According to ML-r²SCAN, a neutral Ti vacancy in DyTiSi (P4/nmm) (Ti-rich) has a defect formation enthalpy ΔHf of 2.68 eV.
At the ML-r²SCAN level, SrY3Pd8 (R3m) shows an elastic shear modulus of 43.2 GPa.
According to ML-HSE06 with spin–orbit coupling, the Si–SiGe (59.375% Ge) heterointerface on a (001) Si0.25Ge0.75 substrate (remark: this method failed a lab check) has a VBO (first layer − the second layer) of -0.29 eV.
According to ML-r²SCAN, Ba6CaTh(BO3)6 (R-3) (temperature: 300) has an average LTC at 300 K excluding isotope scattering, from r2SCAN Boltzmann transport calculations of 1.13 W/(m·K).
According to ML-r²SCAN, MgCu7As2Rh14O32 (I-43m) has a compression modulus of 205 GPa.
According to ML-r²SCAN+rVV10, CoSn2(110) (I4/mcm) deposited on ZrSiS(001) (P4/nmm) (remark: this method failed a lab check) has a work per unit area to separate the interface into two free surfaces of 0.64 J/m².
At the ML-r²SCAN level, Fe2CoRu (Fm-3m) shows a predicted band gap of 0.00 eV.
At the ML-r²SCAN+U level, La6In3Si2MoO18 (P-1, No. 2) shows a predicted band gap of 1.56 eV.
According to ML-r²SCAN+rVV10, Zn2Cd4Te5S (Imm2, No. 44) has an E_f of -0.55 eV per atom.
According to ML-r²SCAN+rVV10, SiAsSe glass (atomic ratio Si:As:Se = 57:21:22) (remark: a learned potential made the glass) has a mass density ρm of 3.42 g cm⁻³.
At the ML-DD-RSH-CAM level, N on O's site in Au3ScO6 (P-1) (remark: further charges may be stable) shows a (1+/0) level relative to the valence band maximum of 0.74 eV.
According to ML-r²SCAN+rVV10, Cd(0001) on Ti-terminated TiB2(0001) (remark: this method failed a lab check) has a reversible work per unit area to separate the interface into two free surfaces of 3.02 J/m².
According to ML-r²SCAN with HSE06 band edges, YCu2 on c-BN(110) (remark: this method failed a lab check) has an n-type SBH of 2.54 eV.
According to ML-r²SCAN, Ba3NiNb2O9 (21-30) (P63/mmc, No. 194) has an IP of 5.28 eV.
At the ML-r²SCAN+rVV10 level, BiScS3 (10-2) (P21/m, No. 11) (from the bulk band edges) shows an IP of 5.90 eV.
According to ML-r²SCAN, YGa3N4 (P63mc, No. 186) (temperature: 300) has an average LTC at 300 K excluding isotope scattering, from r2SCAN Boltzmann transport calculations of 27.7 W/(m·K).